Formula	Space group	Theory	Bulk modulus K [GPa]
Pd5In2Al	#55	ML-PBEsol	161
Ta3MoSeS7	#160	ML-r2SCAN+rVV10	54
ordered Gd8MnAl3.5Ga3.5O24	#14	ML-r2SCAN	194
LiGeSbSe	#29	ML-r2SCAN	30.8